Crystal & Theory & Remark & Electron injection barrier [eV] \\
\hline
film of V$_2$AlC(0001) [P6$_3$/mmc] on RbNdSe$_2$(0001) [R$\bar{3}$m] & ML-r2SCAN+rVV10 with HSE06 band edges & this method failed a lab check; 4f levels left out & 2.50 \\
P63/mmc Nb2AlC(10-10) on I-42d AgAlSe2(101) & ML-r2SCAN+rVV10 with HSE06 band edges & this method failed a lab check & 0.68 \\
film of Cu(111) [Fm$\bar{3}$m] on BaS(100) [Fm$\bar{3}$m] & ML-r2SCAN+rVV10 with HSE06 band edges & this method failed a lab check & 0.57 \\
film of Pt$_2$Si(100) [I4/mmm] on InSb(110) [F$\bar{4}$3m] & ML-r2SCAN+rVV10 with HSE06 band edges & this method failed a lab check & -0.27 \\